Estimates, from a fitted model

# ML-estimated band gap energy [eV]
Ag0.39Na0.26La0.45I2: 3.17
ZnLa2SrO5: 4.75
TlSb3PbS6: 1.46
PbBaO2: 2.81
Cs3Lu0.05Bi1.95Cl9: 3.24
CdSr3Ge2O6: 2.95
KGa0.25La0.75Se2: 2.67
Si7.6Ge0.4As2O13: 4.71
Tl2CuSbS3: 1.34
TiK8As4: 0.85
AlO0.05N0.95: 5.97
PtSe: 0.76
Fe1.84Mn0.16O3: 2.06
H2Ru6O13: 0.58
Cu2Zn0.57Hg0.43SnS4 (space group I-4): 1.16
CdLiSb: 0.62
Pd0.02N0.98: 4.82
Cd0.98Mn0.02P: 1.03
AsBiTeS (space group R-3m): 0.45
Ge0.32Te0.2Pb0.68Se0.8: 0.48
Na4.2Li0.8AlO4: 4.57
CsLa2CuSe3.4S0.6 (space group #63): 1.83
Cs1.5K0.5NiO2: 2.50
Na2Mg(SnSe3)2: 2.17